Estimates, from a fitted model

For each compound: ML-estimated fundamental gap [electron-volts]; ML-estimated melting point [kelvins]; ML-estimated static dielectric constant; ML-estimated shear modulus [GPa]
Ni1.83Mg0.6Nb1.4O6.39, 2.79 1900 15.0 75
Rb3PTe3O13, 3.22 1100 9.3 32.1
Cd0.26Hg0.74Se, 0.45 1100 19.3 15.2
Ca3As1.82P0.18, 1.60 1800 16.6 26.6
Cd6SSe10Ta2, 1.91 1200 10.9 13.8
Ba2In2Sb4.7Au0.3, 0.39 1100 23.1 20.8
Cmc21 SnK2Se3, 2.22 870 8.6 8.1
B0.57Ga0.43N, 4.93 1700 9.5 168
CdCeCsO3, 2.97 1600 18.1 27.6
Cu2ZnSn0.49Ge0.51S4, 1.77 1300 10.1 31.9
BCoAsO5, 3.72 1300 7.3 52
Li2ZnSn0.9Ge0.1Se4, 1.91 1100 8.7 15.9
CsK8B21O36, 6.03 1000 5.0 24.6
I-42m ZrCdTl2Te4, 0.81 1100 27.9 13.0
Pnma Sb0.6Bi1.4PbS4, 1.09 1000 106 20.7
ZnTiSi4I4O9, 2.68 1100 6.5 18.9
Mg2Zr2HgF14, 6.65 1100 6.7 28.8
BaGdAgS3, 2.54 1600 14.8 29.5
ErCsF4, 10.13 1200 7.0 19.3
Cs2AuAs, 1.29 910 11.4 7.2
Zn3SiS5, 3.70 1500 8.9 29.6
FeNS0.8O0.2, 0.94 1100 14.8 67
Sr2CaW0.05Mo0.95O6, 2.74 2300 19.9 60
MgNi2O3, 3.84 2200 10.5 96
InSnMo0.98W0.02O6, 2.46 1600 25.9 77
La0.8Nd1.2Ga0.33SbS5, 1.74 1400 26.2 28.4
Bi1.8Sm0.2Te3, 0.20 940 102 19.3
Si0.94Sb0.06S2, 2.95 1200 6.9 10.7
Cmcm Rb0.1Cs0.9GdCdSe3, 2.78 1400 11.9 14.2
NbGd2KO6, 4.37 2100 20.9 53
Bi1.08In0.92Se3, 0.91 980 53 15.3
CdGe3Rb2Se8, 2.24 890 9.3 10.8